Machine-learning estimates, not calculations

estimated r2SCAN+rVV10 predicts that PdGa(110) (P213)/Al(111) (Fm-3m) has an ideal work of separation of 2.76 J/m².

estimated r2SCAN+rVV10 predicts that P63/mmc Cr2AlC(0001) on P63/mmc InGaO3(0001) (remark: this method failed a lab check: work of separation) has an ideal work of separation of 2.59 J/m².

estimated r2SCAN+rVV10 predicts that PrB6(111) (Pm-3m)/Pt2B(0001) (P63/mmc) has an ideal work of separation of 2.92 J/m².

estimated r2SCAN+rVV10 gives MoSi2(110) (I4/mmm)/ZrRh3(110) (Pm-3m) an ideal work of separation of 4.75 J/m².

estimated r2SCAN+rVV10 gives Ta2Si(101) (I4/mcm)/Zr5Si3(10-11) (P63/mcm) an ideal work of separation of 4.21 J/m².

estimated r2SCAN+rVV10 gives NdTe(100) (Fm-3m)/CoSi(100) (P213) an ideal work of separation of 2.22 J/m².

estimated r2SCAN+rVV10 predicts that Sc3InN(110) (Pm-3m)/HfB2(10-11) (P6/mmm) has an ideal work of separation of 2.59 J/m².

estimated r2SCAN+rVV10 gives P6/mmm LaGa2(10-12) on Pm-3m Sr3BiN(110) (remark: this method failed a lab check: work of separation) an ideal work of separation of 1.32 J/m².

estimated r2SCAN+rVV10 predicts that CoAl(110) (Pm-3m)/YP(100) (Fm-3m) has an ideal work of separation of 1.92 J/m².

estimated r2SCAN+rVV10 gives NaF(100) (Fm-3m)/AgAlS2(110) (I-42d) an ideal work of separation of 0.43 J/m².

estimated r2SCAN+rVV10 gives Ag3Sn(100) (Pmmn)/PbI2(0001) (P63mc) (remark: this method failed a lab check: work of separation) an ideal work of separation of 0.28 J/m².

estimated r2SCAN+rVV10 gives Hf(0001) (P63/mmc)/CuGaSe2(101) (I-42d) (remark: this method failed a lab check: work of separation) an ideal work of separation of 2.53 J/m².

estimated r2SCAN+rVV10 gives ScPt3(100) (Pm-3m)/Ti3InN(100) (Pm-3m) an ideal work of separation of 4.3 J/m².

estimated r2SCAN+rVV10 gives Ti6Ge5(010) (Ibam)/TbMg(100) (Pm-3m) an ideal work of separation of 2.65 J/m².

estimated r2SCAN+rVV10 predicts that P4/mmm FePt(101) on Cmcm ZrSi2(010) has an ideal work of separation of 3.97 J/m².

estimated r2SCAN+rVV10 gives MoP(10-10) (P-6m2)/NbN(100) (Fm-3m) an ideal work of separation of 3.14 J/m².

estimated r2SCAN+rVV10 predicts that Rh(001) on top of Ti-terminated aluminium diboride-type TiB2(0001) (remark: this method has passed no lab check, and failed one on pairs that react) has an ideal work of separation of 6.87 J/m².

estimated r2SCAN+rVV10 predicts that RbSmSe2(0001) (R-3m)/BN(0001) (P63/mmc) has an ideal work of separation of 0.2 J/m².

estimated r2SCAN+rVV10 gives P-6m2 WC(10-10) on P63/mmc Ru(0001) an ideal work of separation of 5.42 J/m².

estimated r2SCAN+rVV10 predicts that Cu2ZnGeTe4(001) (I-4)/Ba2CaWO6(001) (I4/m) has an ideal work of separation of 1.12 J/m².

estimated r2SCAN+rVV10 gives Cu3Au(111) on top of MnP-type NiSi(210) (remark: this method has passed no lab check, and failed one on pairs that react) an ideal work of separation of 2.92 J/m².

estimated r2SCAN+rVV10 gives HfO2(101) (P42/nmc)/Ag2BaGeS4(110) (I-42m) an ideal work of separation of 0.63 J/m².

estimated r2SCAN+rVV10 gives Ag(111) on YOF(0001) (rhombohedral oxyfluoride structure) (remark: this method failed a lab check: a work of adhesion's change between two substrates) an ideal work of separation of 0.46 J/m².

estimated r2SCAN+rVV10 gives ScPdSb(110) (F-43m)/CdZnTe2(100) (P-4m2) [zincblende (110)] an ideal work of separation of 1.55 J/m².